Machine-learning estimates, not calculations

{"formula": "4H-carborundum", "case": "strontium substitutional on carbon next to an interstitial fluorine atom", "xc": "ML-predicted HSE06", "binding energy of the complex (Sr(C) (q = -2) + F(i) (q = -1) -> (Sr(C)–F(i)) (q = -3), isolated defects minus complex) [eV]": 0.09}
{"formula": "wurtzite gallium(III) nitride", "sg": "P6_3mc", "case": "boron substitutional on gallium next to an interstitial potassium atom", "xc": "estimated HSE06", "binding energy of the complex (B(Ga) (q = 0) + K(i) (q = +1) -> (B(Ga)–K(i)) (q = +1), isolated defects minus complex) [eV]": 0.34}
{"formula": "β-gallia", "case": "aluminum substitutional on gallium next to an iron substitutional on gallium", "xc": "ML-estimated HSE06", "binding energy of the complex (Al(Ga) (q = 0) + Fe(Ga) (q = -1) -> (Al(Ga)–Fe(Ga)) (q = -1), isolated defects minus complex) [eV]": 0.01}
{"formula": "monoclinic HfO2", "sg": "P21/c", "case": "Lu on Hf's site next to Mn on Hf's site", "xc": "ML-HSE06", "binding energy of the complex (EF at the CBM, isolated defects minus complex) [eV]": -0.57}
{"formula": "ordered Hf0.5Zr0.5O2", "sg": "Pc", "case": "rhenium substitutional on zirconium next to a tantalum substitutional on hafnium, an ordered alloy", "xc": "ML-predicted HSE06", "binding energy of the complex (Re(Zr) (q = -1) + Ta(Hf) (q = +1) -> (Re(Zr)–Ta(Hf)) (q = 0), isolated defects minus complex) [eV]": 0.4}
{"formula": "zircon-type hafnium orthosilicate", "case": "fluorine substitutional on oxygen next to an indium substitutional on silicon", "xc": "ML-estimated HSE06", "binding energy of the complex (neutral pair from neutral constituents, isolated defects minus complex) [eV]": 6.61}
{"formula": "monoclinic zirconium oxide", "sg": "P2_1/c", "case": "aluminum substitutional on zirconium next to a vacant zirconium site", "xc": "estimated HSE06", "binding energy of the complex (EF at the CBM, isolated defects minus complex) [eV]": 0.08}
{"formula": "diamond-cubic germanium", "case": "substitutional indium dopant next to an interstitial nickel atom", "xc": "estimated HSE06", "binding energy of the complex (In(Ge) (q = -1) + Ni(i) (q = 0) + h⁺ -> (In(Ge)–Ni(i)) (q = 0), isolated defects minus complex) [eV]": 0.39}
{"formula": "CuAu-I ordered In0.5Ga0.5As", "case": "molybdenum substitutional on indium next to a vacant indium site, an ordered alloy", "xc": "ML-estimated HSE06", "binding energy of the complex (neutral pair from neutral constituents, isolated defects minus complex) [eV]": 0.87}
{"formula": "2H-WSe2", "sg": "P63/mmc", "case": "Mg on W's site next to P on Se's site", "xc": "ML-estimated HSE06", "binding energy of the complex (Mg(W) (q = -1) + P(Se) (q = -1) -> (Mg(W)–P(Se)) (q = -2), isolated defects minus complex) [eV]": -0.12}
{"formula": "zinc-blende GaAs", "sg": "F-43m", "case": "interstitial Li next to interstitial O", "xc": "ML-HSE06", "binding energy of the complex (EF at midgap, isolated defects minus complex) [eV]": 0.26}
{"formula": "bixbyite yttrium(III) oxide", "case": "silver substitutional on yttrium next to a tellurium substitutional on oxygen", "xc": "surrogate HSE06", "binding energy of the complex (Ag(Y) (q = +1) + Te(O) (q = +4) -> (Ag(Y)–Te(O)) (q = +5), isolated defects minus complex) [eV]": 2.27}
{"formula": "α-quartz SiO2", "sg": "P3221", "case": "Ga on Si's site next to Y on Si's site", "xc": "ML-HSE06", "binding energy of the complex (Ga(Si) (q = 0) + Y(Si) (q = +1) -> (Ga(Si)–Y(Si)) (q = +1), isolated defects minus complex) [eV]": 1.43}
{"formula": "bixbyite indium sesquioxide", "sg": "Ia-3", "case": "scandium substitutional on indium next to an interstitial sodium atom", "xc": "ML-estimated HSE06", "binding energy of the complex (neutral pair from neutral constituents, isolated defects minus complex) [eV]": 0.12}
{"formula": "C", "sg": "Fd-3m", "case": "Br on C's site next to Mg on C's site", "xc": "ML-predicted HSE06", "binding energy of the complex (Br(C) (q = +1) + Mg(C) (q = -2) -> (Br(C)–Mg(C)) (q = -1), isolated defects minus complex) [eV]": 4.65}
{"formula": "c-elemental silicon", "case": "substitutional tellurium dopant next to an interstitial cobalt atom", "xc": "surrogate HSE06", "binding energy of the complex (Te(Si) (q = 0) + Co(i) (q = +1) -> (Te(Si)–Co(i)) (q = +1), isolated defects minus complex) [eV]": 0.45}